Surrogate-model predictions:

Task: estimate the ML-r2SCAN+D3 result for a-Te0.37S0.23Si0.21As0.19 (remark: a learned potential made the glass).
Answer: ΔE_f -0.1 eV/atom

Q: What does ML-DFT-HSE06 give for a (11-22)-oriented Mg8ZnN6 surface [P63/mcm, no. 193] (from the bulk band edges)?
A: The VBM depth below vacuum is 4.6 eV.

Q: What does ML-r2SCAN+rVV10 give for Im-3m Fe(110) on a Fm-3m NaH(100) substrate (remark: this method failed a lab check)?
A: The W_sep is 0.9 J m⁻².

Task: estimate the ML-DFT-r2SCAN result for In2(CO3)3 [C2/m, no. 12].
Answer: effective mass of electrons 0.7 m_e

Q: What does ML-r2SCAN with HSE06 band edges give for Fe_Bi in Ga32BiAs8P23 [P-42m, no. 111] (remark: further charges may be stable)?
A: The ε(0/−) − E_v is 0.4 eV.

Task: estimate the ML-DFT-HSE06 result for Ca2AlYO5 [Ima2, no. 46].
Answer: electronic contribution to the dielectric constant 3.3

Q: What does ML-DFT-r2SCAN give for neutral V_O in KBiGeO4 [P21/m, no. 11] (O-rich)?
A: The formation energy E_f is 3.1 eV.

Task: estimate the ML-r2SCAN with HSE06 band edges result for La on Ba's site in Ba2TiSi2O8 [P4bm] (in the growth that favours it most) (remark: further charges may be stable).
Answer: formation energy ΔE_f with the Fermi level at the center of the bandgap -0.9 eV

Task: estimate the ML-PBEsol+U result for Li3As2O7 [Imma, no. 74].
Answer: low-frequency dielectric constant 9

Task: estimate the ML-HSE06+SOC result for the junction between In0.6875Al0.0625Ga0.25P and GaAs1−xPx (x = 0.875) grown on GaAs(001) (remark: this method failed a lab check).
Answer: conduction band offset ΔE_c (positive if lower in In0.6875Al0.0625Ga0.25P) 0.0 eV

Q: What does ML-r2SCAN+rVV10 give for Fm-3m CaS(100) on a P41212 TeO2(110) substrate, lattice match 2 (remark: this method failed a lab check)?
A: The W_sep is 0.6 J m⁻².

Task: estimate the ML-DFT-r2SCAN result for a-Nb0.38Zr0.31Te0.2W0.11 (remark: a learned potential made the glass).
Answer: mass density 8.3 g/cc

Q: What does ML-r2SCAN with HSE06 band edges give for Mg_Lu in Lu5GaS9 [P-1, no. 2] (in the growth that favours it most) (remark: further charges may be stable)?
A: The formation energy ΔE_f with the Fermi level at the center of the bandgap is 0.4 eV.

Q: What does ML-r2SCAN+U give for Sr3Mn2GaO9 [P-3m1, no. 164]?
A: The shear modulus is 109 GPa.

Task: estimate the ML-r2SCAN+rVV10 with HSE06 band edges result for a Pm-3m MgAg(100)/Fm-3m SrPo(100) Schottky contact (remark: this method failed a lab check).
Answer: n-type barrier height 0.6 eV

Task: estimate the ML-r2SCAN+rVV10 result for Sc2S2ICl [Pmm2, no. 25] (remark: without LO-TO splitting).
Answer: ω_max(Γ) 364 1/cm

Task: estimate the ML-r2SCAN+rVV10 result for Na4Cr3Sn3Au3S11 [Cmcm, no. 63].
Answer: isotope-pure κ_ph at T = 300 K, averaged over directions (BTE, r2SCAN) 0.9 W/mK

Task: estimate the ML-r2SCAN+rVV10, quasi-harmonic to first order result for Zn2Cu4Ge2Te7Se [P2/m, no. 10].
Answer: mean linear thermal expansion coefficient at 300 K from r2SCAN 10 ×10⁻⁶ K⁻¹

Task: estimate the ML-r2SCAN+rVV10 result for monolayer WSi2N4 on a NbC(100) electrode.
Answer: work per unit area to rigidly separate the interface 0.4 J m⁻²

Task: estimate the ML-r2SCAN+rVV10 with HSE06 band edges result for monolayer h-BN on an IrTe2 electrode (remark: this method failed a lab check).
Answer: n-type barrier height 3.8 eV

Task: estimate the ML-r2SCAN+rVV10 result for monolayer ZrSe2 on a PtTe2 electrode.
Answer: work per unit area to rigidly separate the interface 0.3 J m⁻²

Task: estimate the ML-DFT-r2SCAN result for a (013)-oriented Sr4Ga3Si surface [Pmm2, no. 25].
Answer: E_vac − E_F 2.9 eV

Q: What does ML-DFT-r2SCAN give for SrAl2Si2O8 [P-3, no. 147] (at 300 K)?
A: The lattice contribution to thermal conductivity in the isotopically pure limit is 5 W/mK.

Task: estimate the ML-r2SCAN+rVV10 result for a (010)-oriented Nd4HfBi2Te3As surface [Cmmm, no. 65].
Answer: surface energy γ 0.6 J m⁻²

Q: What does ML-DFT-r2SCAN give for RbLaO2 [P21, no. 4] (at 300 K)?
A: The lattice contribution to thermal conductivity in the isotopically pure limit is 2.0 W/mK.

Q: What does ML-r2SCAN+rVV10 give for a-SiBNH (atomic ratio Si:B:N:H = 47:9:38:6, 1.827 g/cc) (remark: a learned potential made the glass)?
A: The energy of formation is -0.5 eV/atom.

Task: estimate the ML-DFT-r2SCAN result for Th(TeO3)2 [Pa-3, no. 205].
Answer: clamped-ion permittivity ε_∞ computed with the r2SCAN functional 3.7

Q: What does ML-HSE06+SOC give for the junction between InP and AlxGa1−xAs (x = 0.4375) grown on InP(001) (remark: this method failed a lab check)?
A: The conduction band offset ΔE_c (positive if lower in InP) is 0.3 eV.

Task: estimate the ML-r2SCAN with HSE06 band edges result for HfSn on top of ZnO(10-10) (remark: this method failed a lab check).
Answer: n-type barrier height -0.3 eV

Q: What does ML-r2SCAN+rVV10 give for a-Te0.78S0.19Sb0.03 (remark: a learned potential made the glass)?
A: The energy of formation is 0.1 eV/atom.

Q: What does ML-r2SCAN with HSE06 band edges give for YIr on top of Si(100), with In segregation (remark: this method failed a lab check)?
A: The n-type barrier height is 0.3 eV.

Q: What does ML-r2SCAN+rVV10 give for Na2InNpCl6 [Pna21]?
A: The hole mass is 19 m_e.